Within ML-HSE06, carbon incorporated on the indium sublattice in orthorhombic ordered In<sub>0.2</sub>Al<sub>0.8</sub>Sb (Imm2, #44) (remark: further charges may be stable) is found to have an acceptor ionization energy (1-/0) of 0.7 eV.
Within ML-r2SCAN with HSE06's shift, amorphous Ga<sub>0.68</sub>Ge<sub>0.22</sub>W<sub>0.1</sub>O<sub>1.76</sub> (remark: a learned potential made the glass; this method failed a lab check) is found to have a predicted Tauc gap of 4.1 eV.
amorphous Sb70Mg30 oxynitride with 38% N was studied in an ML model of a learned potential, where its volumetric mass density equals 4.8 g/cc.
AuCl (P42/ncm) was studied in ML-r2SCAN+rVV10, where its bulk modulus K equals 18 GPa.
Within ML-r²SCAN, the monoclinic SnBa<sub>2</sub>Se<sub>2</sub>S<sub>2</sub>(010) surface (P2<sub>1</sub>/m, #11) is found to have an IP of 5.8 eV.
amorphous In<sub>0.5</sub>Zn<sub>0.36</sub>Al<sub>0.14</sub>O<sub>1.32</sub> was studied in ML-r2SCAN+rVV10 (remark: a learned potential made the glass), where its volumetric mass density equals 6.0 g/cc.
amorphous B<sub>0.4</sub>Fe<sub>0.35</sub>Cu<sub>0.25</sub> was studied in ML-r²SCAN (remark: a learned potential made the glass), where its volumetric mass density equals 7.1 g/cc.
Within ML-r2SCAN with HSE06 band edges, an interstitial hydrogen atom in hexagonal WZnN<sub>2</sub> (P6<sub>3</sub>/mmc, #194) (in the growth that favours it most) (remark: further charges may be stable) is found to have a formation energy with the Fermi level at midgap of 2.8 eV.
In0.875Ga0.125As/ZnSe0.125Te0.875 on InP(110) was studied in ML-HSE06+SOC (remark: this method failed a lab check), where its ΔE<sub>v</sub> (In<sub>0.875</sub>Ga<sub>0.125</sub>As relative to ZnSe<sub>0.125</sub>Te<sub>0.875</sub>) equals 0.2 eV.
a film of Zr(0001) on LaScO<sub>3</sub>(001) was studied in ML-r2SCAN+rVV10 with HSE06 band edges, where its electron injection barrier equals 1.3 eV.
Titanium incorporated on the lanthanum sublattice in tetragonal NbLaNaKO<sub>5</sub> (P4/nmm, #129) was studied in ML-r2SCAN with HSE06 band edges (remark: further charges may be stable), where its (0/1+) thermodynamic transition level above the valence band edge equals 3.7 eV.
triclinic C<sub>11</sub>H<sub>20</sub>PPd (P-1, #2) was studied in ML-r2SCAN+rVV10, where its bulk modulus K equals 11 GPa.
amorphous Te<sub>0.63</sub>Ge<sub>0.29</sub>Si<sub>0.08</sub> was studied in ML-r2SCAN+D3 (remark: a learned potential made the glass), where its predicted gap without tail states equals 1.0 eV.
Within ML-r²SCAN, the Ru<sub>3</sub>Mg/SiO<sub>2</sub> interface (remark: a learned potential made the glass) is found to have an unrelaxed work of separation of 1.4 J m⁻².
Within ML-r2SCAN+rVV10, orthorhombic Cr<sub>2</sub>SrSe<sub>4</sub> (Pmmn, #59) is found to have a formation energy from the elements of -1.3 eV/atom.
InAs0.9375Sb0.0625/GaAs0.1875Sb0.8125 on GaP(001) was studied in ML-HSE06+SOC (remark: this method failed a lab check), where its ΔE<sub>c</sub> (GaAs<sub>0.1875</sub>Sb<sub>0.8125</sub> relative to InAs<sub>0.9375</sub>Sb<sub>0.0625</sub>) equals 0.6 eV.